Values estimated by a neural network for materials that may not exist (not first-principles results):

Calculations on MgSe (F-43m) with ML-DD-RSH-CAM with spin-orbit coupling yield a predicted E_gap of 4.46 eV. Calculations on Cs4GaO4 (P21/c) with ML-HSE06 hybrid DFT yield a predicted E_gap of 2.16 eV. With ML-GW (G₀W₀@r2SCAN), we obtain for MgCaBaSbAs (Cmc21, No. 36) a predicted E_gap of 1.67 eV. With ML-HSE06 hybrid DFT, we obtain for GeSn2O4 (P42/mbc, No. 135) a predicted E_gap of 2.28 eV.